At the ML-r²SCAN level, the (101) surface of Zr2Ta2O9 (P2/m) (from the bulk band edges) shows an ionization potential of 7.70 eV.
According to ML-r²SCAN, the (001) surface of YO2 (I4/mmm) (from the bulk band edges) has an ionization potential of 6.36 eV.